These calculated values have been blurred a little, so none is exact

Calculations on the V_Be–H_i center in wurtzite BeO with approximate HSE06 hybrid DFT yield a pairing energy (V_Be[0] + H_i[+1] -> (V_Be-H_i)[+1], energy released on pairing) of 1.69 eV.
With approximate HSE06 hybrid DFT, we obtain for the Au_Si–Ge_Si center in c-Si an acceptor level (-1/0) above E_v of 0.71 eV.
Calculations on the Y_Zr–V_O center in hafnium zirconium oxide HfZrO4 (Pc) (ordered arrangement of the alloy atoms) with approximate HSE06 hybrid DFT yield a double donor level (+1/+2) above E_v of 0.34 eV.
With approximate r2SCAN meta-GGA, we obtain for interstitial nickel (Ni_i) diffusion in zinc-blende CdTe (+1 charge state, unpaired electrons: 1) (remark: The search reached its limit of time before it had tried every likely hop, so a lower path is likelier than usual) an energy barrier for three-dimensional migration of 0.3 eV.
With approximate HSE06 hybrid DFT, we obtain for the B_Si–Mg_Si center in beta-Si3N4 a triple acceptor level (-3/-2) above E_v of 3 eV.
Calculations on the Y_Ca–F_i center in alpha-CaF2 with approximate HSE06 hybrid DFT yield a pairing energy (E_F at midgap, energy released on pairing) of 0.86 eV.
With approximate HSE06 hybrid DFT, we obtain for interstitial chlorine (Cl_i) diffusion in rutile TiO2 (-1 charge state) (remark: r2SCAN's barrier changed by +0.42 eV from the smaller supercell to the larger, so it may not be converged in the cell's size; In r2SCAN another form that isn't compact lies up to 0.5 eV below the one that the barrier counts from) an energy barrier for three-dimensional migration of 1.77 eV.
Calculations on the B_Ga–Li_Ga center in wurtzite GaN with approximate HSE06 hybrid DFT yield an acceptor level (-1/0) above E_v of 0.62 eV.
With approximate HSE06 hybrid DFT, we obtain for Be on Ga's site next to C on As's site in CuAu-I ordered InGaAs2 (P-4m2) (an ordered alloy) a pairing energy (neutral pair from neutral constituents, energy released on pairing) of -0.94 eV.
With approximate HSE06 hybrid DFT, we obtain for S on C's site next to S on C's site in C (Fd-3m) a donor level (0/+1) above E_v of 3.14 eV.
Calculations on the Si_In–H_i center in zinc-blende InP (F-43m) with approximate HSE06 hybrid DFT yield a pairing energy (E_F at the VBM, energy released on pairing) of -0.44 eV.
Calculations on the Hf_Al–Y_Al center in wurtzite AlN with approximate HSE06 hybrid DFT yield an acceptor level (-1/0) above E_v of 5.07 eV.
Calculations on the Ga_Zr–Sr_Zr center in monoclinic ZrO2 with approximate HSE06 hybrid DFT yield a pairing energy (E_F at midgap, energy released on pairing) of 0.01 eV.
With approximate HSE06 hybrid DFT, we obtain for a vacancy of Mo next to a vacancy of S in 2H-MoS2 (P63/mmc) (remark: a lower state of v_Mo–v_S(-1) may be missing) a pairing energy (V_Mo[-1] + V_S[0] -> (V_Mo-V_S)[-1], energy released on pairing) of 2.06 eV.
With approximate HSE06 hybrid DFT, we obtain for the V_Hf–Li_i center in monoclinic HfO2 (remark: the host may rearrange around v_Hf–Li_i(+2); a lower state of v_Hf–Li_i(+2) may be missing; the host may rearrange around v_Hf–Li_i(+1)) a double donor level (+1/+2) below E_c of 5.02 eV.
With approximate HSE06 hybrid DFT, we obtain for the P_Ge–Sb_Si center in zinc-blende SiGe (ordered arrangement of the alloy atoms) a donor level (0/+1) above E_v of 0.78 eV.
With approximate r2SCAN meta-GGA, we obtain for interstitial manganese (Mn_i) diffusion in hexagonal BN (neutral, unpaired electrons: 3) a (0 0 1) in-plane migration barrier of 0.3 eV.
With approximate HSE06 hybrid DFT, we obtain for the N_O–P_Si center in HfSiO4 (I4_1/amd) (remark: N_O–P_Si(+6) may not be converged; N_O–P_Si(+5) may not be converged; the host may rearrange around N_O–P_Si(+6)) a transition level (+5/+6) above E_v of 0.22 eV.
With approximate HSE06 hybrid DFT, we obtain for the Se_As–H_i center in zinc-blende GaAs a transition level (0/+2) above E_v of 0.33 eV.
With approximate HSE06 hybrid DFT, we obtain for the Al_Ga–Hf_Ga center in β-Ga2O3 a pairing energy (Al_Ga[0] + Hf_Ga[+1] -> (Al_Ga-Hf_Ga)[+1], energy released on pairing) of -0.06 eV.
With approximate HSE06 hybrid DFT, we obtain for the Al_Ge–Al_Ge center in hexagonal GeO2 (remark: the host may rearrange around Al_Ge–Al_Ge(+1); a lower state of Al_Ge–Al_Ge(+1) may be missing) a pairing energy (Al_Ge[0] + Al_Ge[+1] -> (Al_Ge-Al_Ge)[+1], energy released on pairing) of 1.68 eV.
Calculations on the C_Al–C_Al center in α-Al2O3 with approximate HSE06 hybrid DFT yield a triple donor level (+2/+3) below E_c of 7.65 eV.
Calculations on Si on Y's site next to Zr on Y's site in cubic Y2O3 (Ia-3) with approximate HSE06 hybrid DFT yield a pairing energy (neutral pair from neutral constituents, energy released on pairing) of 0.85 eV.
With approximate HSE06 hybrid DFT, we obtain for the F_O–F_O center in cubic Sc2O3 (Ia-3) a pairing energy (F_O[-1] + F_O[-1] -> (F_O-F_O)[-2], energy released on pairing) of 0.01 eV.